Estimated by a model fitted to DFT

With ML-predicted r2SCAN+rVV10, we obtain for cubic FeSi (100) on top of cubic Ag$_2$O (100) a work of separation W$_{sep}$ of 3.12 J m-2.
Calculations on orthorhombic PbZrO$_3$ (001) on top of orthorhombic CaNb$_2$O$_4$ (100) with ML-predicted r2SCAN+rVV10 yield a work of separation W$_{sep}$ of 1.37 J m-2.